Estimates, from a fitted model

# ML-estimated formation enthalpy [eV per atom]
MnH4NO4 -0.9
Mn2Ge0.98Si0.02O4 (Pbam) -2.1
strontium rhodium indium oxide SrRh2In2O7 -1.8
ordered AgSe0.5S1.5 -0.10
Al3Te2F17 -3.0
nickel oxide Ni3O -0.45
Ge0.629Si0.111V0.21O2 -2.1
Rb4Cu3Cl10 -1.5